compound	case	method	impurity solution energy relative to its pure element [eV]
bcc wolfram	dilute-limit Al incorporation	ML-r2SCAN	0.0